Values estimated by a neural network for real and hypothetical materials (not simulated directly):

Calculations on LaxY1−xInO3 (x = 0.5)/Sr0.5Pb0.5Zr0.25Ti0.75O3, pseudomorphic on GdScO3(001) with an ML model of a dielectric-dependent hybrid with spin–orbit coupling (remark: this method failed a lab check) yield a valence band step from Sr0.5Pb0.5Zr0.25Ti0.75O3 to La0.5Y0.5InO3 of -0.66 eV.

With an ML model of a dielectric-dependent hybrid with spin–orbit coupling, we obtain for β-Al0.5In0.25Ga1.25O3/β-Al1.25In0.25Ga0.5O3, pseudomorphic on β-Al0.5Ga1.5O3(010) (remark: this method failed a lab check) a valence band step from β-Al1.25In0.25Ga0.5O3 to β-Al0.5In0.25Ga1.25O3 of 0.26 eV.

With an ML model of a dielectric-dependent hybrid with spin–orbit coupling, we obtain for BaxSr1−xZrO3 (x = 0.5)/BaSnO3, pseudomorphic on Ba0.5Sr0.5HfO3(001) (remark: this method failed a lab check) a valence band step from BaSnO3 to Ba0.5Sr0.5ZrO3 of 0.02 eV.

Calculations on BaxCa1−xZrO3 (x = 0.5)/SrHfO3, pseudomorphic on Sr0.5Pb0.5Hf0.75Sn0.25O3(001) with an ML model of a dielectric-dependent hybrid with spin–orbit coupling (remark: this method failed a lab check) yield a valence band step from SrHfO3 to Ba0.5Ca0.5ZrO3 of 0.01 eV.

With an ML model of a dielectric-dependent hybrid with spin–orbit coupling, we obtain for K0.5Na0.5TaO3/PbTiO3 on KTaO3(001) (remark: this method failed a lab check) a valence band step from PbTiO3 to K0.5Na0.5TaO3 of -1.21 eV.

Calculations on β-Al1.25Ga0.75O3/β-Al0.25In0.25Ga1.5O3 on β-Al0.25In0.5Ga1.25O3(010) with an ML model of a dielectric-dependent hybrid with spin–orbit coupling (remark: this method failed a lab check) yield a valence band step from β-Al0.25In0.25Ga1.5O3 to β-Al1.25Ga0.75O3 of -0.07 eV.

Calculations on β-AlInxGa1−xO3 (x = 0.25)/β-(AlxIn1−x)2O3 (x = 0.75), pseudomorphic on β-Al1.5In0.25Ga0.25O3(010) with an ML model of a dielectric-dependent hybrid with spin–orbit coupling (remark: this method failed a lab check) yield a valence band step from β-Al1.5In0.5O3 to β-AlIn0.25Ga0.75O3 of 0.16 eV.

With an ML model of a dielectric-dependent hybrid with spin–orbit coupling, we obtain for β-Al1.25In0.25Ga0.5O3/β-(AlxGa1−x)2O3 (x = 0.75), pseudomorphic on β-Al0.5Ga1.5O3(010) (remark: this method failed a lab check) a valence band step from β-Al1.5Ga0.5O3 to β-Al1.25In0.25Ga0.5O3 of -0.01 eV.

With an ML model of a dielectric-dependent hybrid with spin–orbit coupling, we obtain for LaLuO3/BaxPb1−xHfO3 (x = 0.5), pseudomorphic on Sr0.5Pb0.5SnO3(001) (remark: this method failed a lab check) a valence band step from Ba0.5Pb0.5HfO3 to LaLuO3 of 0.01 eV.

With an ML model of a dielectric-dependent hybrid with spin–orbit coupling, we obtain for NaTaO3/Ba0.5Sr0.5Zr0.25Ti0.75O3, pseudomorphic on LaScO3(001) (remark: this method failed a lab check) a valence band step from Ba0.5Sr0.5Zr0.25Ti0.75O3 to NaTaO3 of -0.14 eV.

With an ML model of a dielectric-dependent hybrid with spin–orbit coupling, we obtain for PbHfO3/K0.5Na0.5Ta0.25Nb0.75O3, pseudomorphic on CaZrO3(001) (remark: this method failed a lab check) a valence band step from K0.5Na0.5Ta0.25Nb0.75O3 to PbHfO3 of 0.75 eV.

With an ML model of a dielectric-dependent hybrid with spin–orbit coupling, we obtain for β-(AlxGa1−x)2O3 (x = 0.75)/β-Al0.5In0.25Ga1.25O3, pseudomorphic on β-Ga2O3(001) (remark: this method failed a lab check) a valence band step from β-Al0.5In0.25Ga1.25O3 to β-Al1.5Ga0.5O3 of -0.33 eV.

With an ML model of a dielectric-dependent hybrid with spin–orbit coupling, we obtain for β-Al0.5In0.25Ga1.25O3/β-AlIn0.5Ga0.5O3 on β-Al0.5In0.5GaO3(−201) (remark: this method failed a lab check) a valence band step from β-AlIn0.5Ga0.5O3 to β-Al0.5In0.25Ga1.25O3 of 0.03 eV.

Calculations on NaSbO3/BaxSr1−xTiO3 (x = 0.5), pseudomorphic on KTaO3(001) with an ML model of a dielectric-dependent hybrid with spin–orbit coupling (remark: this method failed a lab check) yield a valence band step from Ba0.5Sr0.5TiO3 to NaSbO3 of -0.88 eV.

With an ML model of a dielectric-dependent hybrid with spin–orbit coupling, we obtain for Sr0.5Pb0.5Hf0.75Sn0.25O3/LaScO3, pseudomorphic on Ba0.5Sr0.5HfO3(001) (remark: this method failed a lab check) a valence band step from LaScO3 to Sr0.5Pb0.5Hf0.75Sn0.25O3 of 0.57 eV.

With an ML model of a dielectric-dependent hybrid with spin–orbit coupling, we obtain for β-Ga2O3/β-(InxGa1−x)2O3 (x = 0.25), pseudomorphic on β-Al0.75Ga1.25O3(−201) (remark: this method failed a lab check) a valence band step from β-In0.5Ga1.5O3 to β-Ga2O3 of -0.37 eV.

With an ML model of a dielectric-dependent hybrid with spin–orbit coupling, we obtain for NaTa0.25Sb0.75O3/SrHf0.5Sn0.5O3 on CaZr0.5Ge0.5O3(001) (remark: this method failed a lab check) a valence band step from SrHf0.5Sn0.5O3 to NaTa0.25Sb0.75O3 of -0.22 eV.

With an ML model of a dielectric-dependent hybrid with spin–orbit coupling, we obtain for BaHfxGe1−xO3 (x = 0.75)/SrxPb1−xZrO3 (x = 0.5), pseudomorphic on SrHfO3(001) (remark: this method failed a lab check) a valence band step from Sr0.5Pb0.5ZrO3 to BaHf0.75Ge0.25O3 of -1.21 eV.

With an ML model of a dielectric-dependent hybrid with spin–orbit coupling, we obtain for β-Ga2O3/β-AlGaO3 on β-Ga2O3(010) (remark: this method failed a lab check) a valence band step from β-AlGaO3 to β-Ga2O3 of 0.01 eV.

Calculations on LaxY1−xScO3 (x = 0.5)/BiGaO3, pseudomorphic on NdGaO3(001) with an ML model of a dielectric-dependent hybrid with spin–orbit coupling (remark: this method failed a lab check) yield a valence band step from BiGaO3 to La0.5Y0.5ScO3 of -0.96 eV.

With an ML model of a dielectric-dependent hybrid with spin–orbit coupling, we obtain for BiScO3/BaxPb1−xZrO3 (x = 0.5), pseudomorphic on BaZr0.5Sn0.5O3(001) (remark: this method failed a lab check) a valence band step from Ba0.5Pb0.5ZrO3 to BiScO3 of 0.13 eV.

With an ML model of a dielectric-dependent hybrid with spin–orbit coupling, we obtain for SrxPb1−xHfO3 (x = 0.5)/BaZrO3, pseudomorphic on PrScO3(001) (remark: this method failed a lab check) a valence band step from BaZrO3 to Sr0.5Pb0.5HfO3 of 1.21 eV.

Calculations on K0.5Ag0.5NbO3/LaLuO3 on BaTiO3(001) with an ML model of a dielectric-dependent hybrid with spin–orbit coupling (remark: this method failed a lab check) yield a valence band step from LaLuO3 to K0.5Ag0.5NbO3 of -0.07 eV.

With an ML model of a dielectric-dependent hybrid with spin–orbit coupling, we obtain for Ba0.5Pb0.5Hf0.25Ti0.75O3/PbTiO3, pseudomorphic on SrSnO3(001) (remark: this method failed a lab check) a valence band step from PbTiO3 to Ba0.5Pb0.5Hf0.25Ti0.75O3 of -0.47 eV.

Calculations on PbSnO3/LaxBi1−xScO3 (x = 0.5), pseudomorphic on BaTiO3(001) with an ML model of a dielectric-dependent hybrid with spin–orbit coupling (remark: this method failed a lab check) yield a valence band step from La0.5Bi0.5ScO3 to PbSnO3 of -0.26 eV.

Calculations on CaxPb1−xSnO3 (x = 0.5)/AgTaxNb1−xO3 (x = 0.5), pseudomorphic on SrTiO3(001) with an ML model of a dielectric-dependent hybrid with spin–orbit coupling (remark: this method failed a lab check) yield a valence band step from AgTa0.5Nb0.5O3 to Ca0.5Pb0.5SnO3 of 0.17 eV.

Calculations on BiGa0.75Sc0.25O3/AgNbO3 on AgNbO3(001) with an ML model of a dielectric-dependent hybrid with spin–orbit coupling (remark: this method failed a lab check) yield a valence band step from AgNbO3 to BiGa0.75Sc0.25O3 of 0.00 eV.

With an ML model of a dielectric-dependent hybrid with spin–orbit coupling, we obtain for CaTiO3/La0.5Bi0.5YO3 on NdScO3(001) (remark: this method failed a lab check) a valence band step from La0.5Bi0.5YO3 to CaTiO3 of -0.85 eV.

With an ML model of a dielectric-dependent hybrid with spin–orbit coupling, we obtain for β-Al0.25In0.5Ga1.25O3/β-(AlxGa1−x)2O3 (x = 0.75), pseudomorphic on β-AlIn0.5Ga0.5O3(001) (remark: this method failed a lab check) a valence band step from β-Al1.5Ga0.5O3 to β-Al0.25In0.5Ga1.25O3 of 0.42 eV.

With an ML model of a dielectric-dependent hybrid with spin–orbit coupling, we obtain for PbHfO3/BaHfxSn1−xO3 (x = 0.5), pseudomorphic on AgNbO3(001) (remark: this method failed a lab check) a valence band step from BaHf0.5Sn0.5O3 to PbHfO3 of 1.32 eV.

Calculations on β-Al0.25In0.25Ga1.5O3/β-Al1.5In0.25Ga0.25O3 on β-Al1.5In0.25Ga0.25O3(001) with an ML model of a dielectric-dependent hybrid with spin–orbit coupling (remark: this method failed a lab check) yield a valence band step from β-Al1.5In0.25Ga0.25O3 to β-Al0.25In0.25Ga1.5O3 of 0.33 eV.

With an ML model of a dielectric-dependent hybrid with spin–orbit coupling, we obtain for SrSnO3/LaAlxLu1−xO3 (x = 0.75), pseudomorphic on SrTiO3(001) (remark: this method failed a lab check) a valence band step from LaAl0.75Lu0.25O3 to SrSnO3 of -1.00 eV.